Rough figures, taken from calculations and perturbed at random.

The approximate DFT-r2SCAN result for the partition energy (inside In0.25Ga0.75N less inside GaN) of P_N at the In₀.₂₅Ga₀.₇₅N/GaN(0001) interface (areal density 2.85 × 10¹⁴ cm⁻²) is about -0.12 eV.
In the case of S_As at the Al₀.₂₅Ga₀.₇₅As/GaAs(001) interface (areal density 1.56 × 10¹⁴ cm⁻²), the partition energy (inside Al0.25Ga0.75As less inside GaAs) from approximate DFT-r2SCAN is about -0.1 eV.
We report the approximate DFT-r2SCAN partition energy (inside In0.25Ga0.75N less inside GaN) for a substitutional Sc impurity (Ga or In site) at the In₀.₂₅Ga₀.₇₅N/GaN(0001) interface (areal density 2.85 × 10¹⁴ cm⁻²) (remark: a nearly equal site gives another shift) as about -0.16 eV.
Next is substitutional Tl on Ge or Si sites at the Ge/Si(111) interface (areal density 1.95 × 10¹⁴ cm⁻²), where approximate DFT-r2SCAN puts the partition energy (inside Ge less inside Si) at about -0.4 eV.
Our approximate DFT-r2SCAN estimate of the partition energy (inside Al0.5Ga0.5As less inside GaAs) for O_As at the Al₀.₅Ga₀.₅As/GaAs(001) interface (areal density 1.56 × 10¹⁴ cm⁻²) is -1.12 eV.
Using approximate DFT-r2SCAN, we find that the partition energy (inside In0.5Al0.5P less inside In0.5Ga0.5P) for the In₀.₅Al₀.₅P/In₀.₅Ga₀.₅P(001) heterojunction with an interfacial Cu interstitial (areal density 1.55 × 10¹⁴ cm⁻²) is -0.11 eV.
Within the approximate DFT-r2SCAN approximation, the partition energy (inside Ge less inside Si) for substitutional Al on Ge or Si sites at the Ge/Si(001) interface (areal density 1.69 × 10¹⁴ cm⁻²) takes the value -0.75 eV.
Evaluating the partition energy (inside Ge less inside Si0.25Ge0.75) for Al in place of Ge or Si at the interface of Ge on Si0.25Ge0.75(001) (1.59×10¹⁴ per cm²) (remark: the alloy is an ordered stand-in) with approximate DFT-HSE06 gives -0.19 eV.
For reference, the approximate DFT-HSE06 partition energy (inside Si0.75Ge0.25 less inside Si) for the Cu interstitial at the interface between Si₀.₇₅Ge₀.₂₅ and the Si(110) substrate (areal density 1.19 × 10¹⁴ cm⁻²) (remark: the alloy is an ordered stand-in) is 0.1 eV.
Approximate DFT-r2SCAN puts the partition energy (inside Ge less inside Si) for H as an interstitial at the interface of Ge on Si(001) (1.69×10¹⁴ per cm²) at about 0.19 eV.
The partition energy (inside Si0.5Ge0.5 less inside Si) that approximate DFT-r2SCAN assigns to Si₀.₅Ge₀.₅ on (110) Si with Zn substitution for either Ge or Si at the interface (areal density 1.19 × 10¹⁴ cm⁻²) (remark: the alloy is an ordered stand-in) is about -0.45 eV.
Method: approximate DFT-r2SCAN; property: partition energy (inside Ge less inside Si0.25Ge0.75); structure: Cu as an interstitial at the interface of Ge on Si0.25Ge0.75(001) (1.59×10¹⁴ per cm²) (remark: another sort of site lies lower; the alloy is an ordered stand-in); value: about 0.3 eV.
Here the partition energy (inside Si0.75Ge0.25 less inside Si) for Si₀.₇₅Ge₀.₂₅ on (110) Si with Sb substitution for either Ge or Si at the interface (areal density 1.19 × 10¹⁴ cm⁻²) (remark: the alloy is an ordered stand-in) is given by approximate DFT-r2SCAN as about 0.00 eV.
Turning to In in place of Al or Ga at the interface of Al0.5Ga0.5As on GaAs(001) (1.56×10¹⁴ per cm²), the approximate DFT-r2SCAN partition energy (inside Al0.5Ga0.5As less inside GaAs) amounts to 0.02 eV.
For the partition energy (inside Si0.75Ge0.25 less inside Si) of the Na interstitial at the interface between Si₀.₇₅Ge₀.₂₅ and the Si(001) substrate (areal density 1.69 × 10¹⁴ cm⁻²) (remark: the alloy is an ordered stand-in), approximate DFT-r2SCAN yields about -0.3 eV.
